crystal & symmetry & system & method & remark & result \\
\hline
Sc-Co compound ScCo$_2$ & I4/mmm, #139 & (1 1 2) face & ML-r²SCAN+D3 & - & work function Φ 3.52 eV \\
Ba$_3$Mg$_2$Zn$_3$Cu$_4$O$_{12}$ & C2/c, #15 & (1 0 0) face & ML-r²SCAN & - & surface energy σ 0.91 J m-2 \\
amorphous 43.9B$_2$O$_3$·47.5SiO$_2$·8.6ZnO & - & - & ML-r²SCAN+rVV10 & a learned potential made the glass & E 35.2 GPa \\
Th2SnO5 & P4/nmm & - & ML-r²SCAN & - & effective mass of electrons 0.59 m_e \\